Ag₂Tl₂GeTe₄ (space group Fmm2, orthorhombic), (311) surface plane; ML-r²SCAN; surface energy: 0.22 J/m2